Estimates, from a fitted model

Each compound, then its ML-estimated volume per atom [Å³/atom]
GaCo5Br2 | 16.3
Ca2F2O3Ti (P4/nmm) | 13.0
KIn0.95Ga0.05S2 | 27
SrPrBi2Se6 | 28
Sc3Co0.85Ni0.15C4 | 11.1
NdCaPO (P4/nmm) | 20
CdCo2I6Br2 | 34
BaSc6Cu2F23 | 13.1
Lu2Zn3B6Rh11 | 12.5
CsSi4SO3F9 | 17.3
HfPb | 23
BaY2F8 (I422) | 14.1
Nd2H8S3O16 | 10.7
KTbMnSe4 | 27
CaMo6 (Pm-3m) | 16.9
Sr4LiMo2N7 | 16.3